glassy Zr0.41La0.26Mg0.16Nb0.17Ox; ML-r2SCAN with HSE06's shift (remark: a learned potential made the glass; this method failed a lab check); predicted E_Tauc: 4.7 eV
glassy LaTiOx (La:Ti = 96:4); ML-r2SCAN with HSE06's shift (remark: a learned potential made the glass; this method failed a lab check); predicted E_Tauc: 4.8 eV
glassy Ga–Ge–Se (6 at.% Ga, 8 at.% Ge and 86 at.% Se); ML-r2SCAN with HSE06's shift (remark: a learned potential made the glass; this method failed a lab check); predicted E_Tauc: 1.5 eV
glassy TeAlOx (Te:Al = 84:16); ML-r2SCAN with HSE06's shift (remark: a learned potential made the glass; this method failed a lab check); predicted E_Tauc: 3.6 eV
amorphous Al64La27Si9 oxide; ML-r2SCAN with HSE06's shift (remark: a learned potential made the glass; this method failed a lab check); predicted E_Tauc: 6.2 eV
amorphous Ta54La31Nb15 oxide; ML-r2SCAN with HSE06's shift (remark: a learned potential made the glass; this method failed a lab check); predicted E_Tauc: 4.7 eV
glassy Al–Se–S (19 at.% Al, 28 at.% Se and 53 at.% S); ML-r2SCAN with HSE06's shift (remark: a learned potential made the glass; this method failed a lab check); predicted E_Tauc: 1.7 eV
glassy Si0.49B0.34Al0.17Ox; ML-r2SCAN with HSE06's shift (remark: a learned potential made the glass; this method failed a lab check); predicted E_Tauc: 7.4 eV